Estimated by a model fitted to DFT

| Compound | Symmetry | System | Functional | Remark | Result |
|---|---|---|---|---|---|
| zinc-blende GaAs | F-43m | Al on Ga's site next to C on As's site | ML-estimated HSE06 | - | binding energy (positive if they attract) (Al_Ga(0) + C_As(-1) → Al_Ga–C_As(-1)) 0.07 eV |
| monoclinic Ga₂O₃ | - | In_{Ga}–Cuᵢ center | estimated HSE06 | - | binding energy (positive if they attract) (In_Ga(0) + Cu_i(+1) → In_Ga–Cu_i(+1)) 0.04 eV |
| cubic Y₂O₃ | Ia-3, no. 206 | N_{O}–Ta_{Y} center | ML-HSE06 | - | binding energy (positive if they attract) (N_O(-1) + Ta_Y(0) → N_O–Ta_Y(-1)) 0.62 eV |
| monoclinic HfO2 | P21/c | Al on Hf's site next to interstitial Cr | estimated HSE06 | - | binding energy (positive if they attract) (Al_Hf(-1) + Cr_i(+1) → Al_Hf–Cr_i(0)) 1.11 eV |
| corundum Al₂O₃ | - | diffusion of O-site P via O vacancies, +1 charge state | ML-predicted HSE06 | - | migration barrier 2.8 eV |
| wurtzite AlN | P63mc | Li on Al's site next to interstitial Co | ML-HSE06 | shallow levels aren't counted | transition level above valence band (0/-1) 2.73 eV |
| rhombohedral YOF | - | diffusion of interstitial As, -1 charge state | ML-estimated r2SCAN | - | migration barrier 1.19 eV |
| HfZrO₄ | Pc, no. 7 | Cd_{Hf}–Si_{Zr} center, modeled as an ordered alloy | ML-HSE06 | - | binding energy (positive if they attract) (Cd_Hf(+1) + Si_Zr(+1) → Cd_Hf–Si_Zr(+2)) 0.68 eV |
| zinc-blende SiGe | F-43m, no. 216 | Cu_{Si}–Cᵢ center, modeled as an ordered alloy | ML-HSE06 | - | binding energy (positive if they attract) (Cu_Si(-2) + C_i(0) → Cu_Si–C_i(-2)) 0.88 eV |
| 4H-SiC | - | B_{C}–Be_{C} center | ML-HSE06 | - | binding energy (positive if they attract) (between neutral defects) 1.21 eV |
| rutile SnO₂ | P4₂/mnm, no. 136 | In_{Sn}–Coᵢ center | ML-predicted HSE06 | shallow levels aren't counted | transition level above valence band (+2/+1) 0.84 eV |
| h-BN | - | Ca_{B}–O_{N} center | surrogate HSE06 | - | binding energy (positive if they attract) (Fermi level at the valence band's top) 1.27 eV |
| 2H-MoS₂ | - | Zr_{Mo}–V_{Mo} center | ML-predicted HSE06 | shallow levels aren't counted | transition level above valence band (-2/-3) 0.98 eV |
| CuAu-I ordered InGaAs₂ | - | Al_{Ga}–Sc_{In} center, modeled as an ordered alloy | ML-predicted HSE06 | - | binding energy (positive if they attract) (Al_Ga(0) + Sc_In(0) → Al_Ga–Sc_In(0)) -0.04 eV |
| c-Si | - | O_{Si}–Liᵢ center | estimated HSE06 | - | binding energy (positive if they attract) (Fermi level at the valence band's top) 0.07 eV |
| 2H-WS₂ | - | Al_{W}–In_{W} center | surrogate HSE06 | - | binding energy (positive if they attract) (Al_W(-1) + In_W(-1) + h⁺ → Al_W–In_W(-1)) -0.04 eV |